# Neural-network predictions

ML-r2SCAN predicts that TiTaNb4Sn2 (P-1) has a R(633 nm) of 56 %.
ML-r2SCAN gives Pd5Rh4Zn (P4/mmm) a R(633 nm) of 75 %.
ML-r2SCAN gives HfZrAl2 (P-3c1) a R(633 nm) of 50 %.
ML-r2SCAN predicts that ScZr11 (P6/mmm) has a R(633 nm) of 59 %.
ML-r2SCAN gives La6IrGa5 (C2/m) a R(633 nm) of 57 %.
ML-r2SCAN predicts that NbCr2B4 (Immm) has a R(633 nm) of 56 %.
ML-r2SCAN predicts that Ti6CN2O (R3) has a R(633 nm) of 51 %.
ML-r2SCAN predicts that Ta2SiC (P63/mmc) has a R(633 nm) of 55 %.
ML-r2SCAN predicts that Ba4Zn3In3Au10 (Pmn21) has a R(633 nm) of 61 %.
ML-r2SCAN predicts that Mg4TiNi3GeIr2 (P-6m2) has a R(633 nm) of 56 %.
ML-r2SCAN gives HfPd7P2 (I4/mmm) a R(633 nm) of 55 %.
ML-r²SCAN+rVV10 gives ScIn3Te4 (R-3m) a R(633 nm) of 41 %.
ML-r2SCAN predicts that CaCo2Si2B (P4/mmm) has a R(633 nm) of 42 %.
ML-r2SCAN gives Pd2TiIn (Pmmn) a R(633 nm) of 53 %.
ML-r2SCAN gives Ni3PtRh5Au (I4cm) a R(633 nm) of 75 %.
ML-r2SCAN gives Ca7Cu3O2 (Cmmm) a R(633 nm) of 46 %.
ML-r2SCAN predicts that ScLaCo2Sn2 (P-3m1) has a R(633 nm) of 46 %.
ML-r2SCAN gives Mn3Nb7Ga7Ru14N18 (P-4m2) a R(633 nm) of 53 %.
ML-r2SCAN gives TcRh2B2 (I4/mmm) a R(633 nm) of 62 %.
ML-r2SCAN predicts that FrKPd4 (I41/amd) has a R(633 nm) of 46 %.
ML-r2SCAN gives Ba2YTiO6 (Fm-3m) a R(633 nm) of 7 %.
ML-r2SCAN gives La2CuAl (Imm2) a R(633 nm) of 62 %.
ML-r2SCAN predicts that Hf3TaN4 (Cmmm) has a R(633 nm) of 88 %.
ML-r2SCAN predicts that Mn2Pd9Zn (P4/mmm) has a R(633 nm) of 59 %.
ML-r2SCAN gives La2CuGe2 (P4/mbm) a R(633 nm) of 48 %.
ML-r2SCAN gives Nb2AlN (P63/mmc) a R(633 nm) of 51 %.
ML-r2SCAN gives Sr2MgZn6 (P-3m1) a R(633 nm) of 79 %.
ML-r2SCAN gives Sc2Au2Pd15 (R-3m) a R(633 nm) of 60 %.
ML-r²SCAN+rVV10 predicts that V2PtSe4S2 (C2/m) has a R(633 nm) of 40 %.
ML-r2SCAN gives Mg9AuV2 (P4/mmm) a R(633 nm) of 68 %.
ML-r2SCAN gives TeRhIr2 (Imm2) a R(633 nm) of 62 %.
ML-r2SCAN gives La2YPt4Al3 (P-4m2) a R(633 nm) of 54 %.